formula; space group; theory; elastic constant (C12) [GPa]
tetragonal Y3Ni2Pt; P4/mmm, #123; ML-r2SCAN; 70
AgCe2Br7; Pnma; ML-r2SCAN+U; 17
trigonal Ca3Se2S; P-3m1, #164; ML-r2SCAN+rVV10; 30
rhombohedral SrAu2; R-3m, #166; ML-r2SCAN; 60